Machine-learning estimates, not calculations

Q: What does ML-predicted DFT-HSE06 give for Sn on the Al site next to K in an interstitial position in aluminum nitride?
A: The binding energy Eb (EF at the VBM, isolated defects minus complex) is -0.49 eV.

Q: What does ML-estimated DFT-r2SCAN give for Hf migration by the interstitial mechanism in Cu2O [Pn-3m] (cuprite, charge +4)?
A: The migration barrier is 1.01 eV.

Task: estimate the ML-estimated DFT-r2SCAN result for Se diffusing interstitially in indium phosphide (q = 0).
Answer: migration barrier 0.87 eV

Q: What does surrogate DFT-HSE06 give for Cu on the Ge site next to a vacant Ge site in tetragonal germanium dioxide (remark: shallow levels aren't counted)?
A: The trap level Et − Ev (0/-) is 0.99 eV.

Task: estimate the ML-DFT-HSE06 result for N on the S site next to Sr on the Mo site in 2H-molybdenum disulfide [P63/mmc, No. 194].
Answer: binding energy Eb (EF at the CBM, isolated defects minus complex) -0.48 eV

Task: estimate the ML-estimated DFT-HSE06 result for N on the O site next to a vacant Zr site in HZO [Pc, No. 7] (ordered arrangement of the alloy atoms) (remark: shallow levels aren't counted).
Answer: trap level Et − Ev (3-/5-) 3.03 eV

Task: estimate the ML-DFT-r2SCAN result for vacancy-assisted diffusion of substitutional Ta on Ga sites in gallium antimonide (q = +2).
Answer: migration barrier 1.91 eV

Q: What does estimated DFT-HSE06 give for Ga on Zn's site next to interstitial Mn in wurtzite ZnO [P63mc]?
A: The binding energy Eb (Ga_{Zn}^{+} + Mn_{i}^{+} → (Ga_{Zn}–Mn_{i})^{2+}, isolated defects minus complex) is -0.52 eV.

Task: estimate the ML-estimated DFT-HSE06 result for Ge on the Ga site next to Hf on the Ga site in gallium nitride (remark: shallow levels aren't counted).
Answer: trap depth Ec − Et (2+/0) 0.01 eV

Q: What does ML-estimated DFT-HSE06 give for Li on the Al site next to a vacant Al site in corundum (alumina) (remark: shallow levels aren't counted)?
A: The trap depth Ec − Et (2-/3-) is 5.96 eV.

Q: What does ML-estimated DFT-HSE06 give for Sc on the Cd site next to Be in an interstitial position in cadmium telluride?
A: The binding energy Eb (Sc_{Cd}^{+} + Be_{i}^{0} → (Sc_{Cd}–Be_{i})^{+}, isolated defects minus complex) is 0.23 eV.

Q: What does ML-predicted DFT-HSE06 give for Cd on the Si site next to a vacant Si site in low quartz (silica)?
A: The binding energy Eb (neutral defects, isolated defects minus complex) is 3.35 eV.

Task: estimate the ML-estimated DFT-HSE06 result for W on the Zn site next to Co in an interstitial position in sphalerite (zinc sulfide).
Answer: binding energy Eb (neutral defects, isolated defects minus complex) 1.24 eV

Q: What does ML-estimated DFT-HSE06 give for Ru on Si's site next to a vacancy of C in 3C-SiC [F-43m] (remark: shallow levels aren't counted)?
A: The trap level Et − Ev (0/-) is 2.13 eV.

Task: estimate the ML-DFT-HSE06 result for Mg on the In site next to Y on the Ga site in IGZO [P2/m, No. 10] (ordered arrangement of the alloy atoms) (remark: shallow levels aren't counted).
Answer: trap level Et − Ev (0/-) 0.57 eV

Q: What does ML-estimated DFT-HSE06 give for Li on the Hf site next to Sc on the Hf site in ferroelectric orthorhombic hafnium oxide (remark: shallow levels aren't counted)?
A: The trap level Et − Ev (-/2-) is 1.46 eV.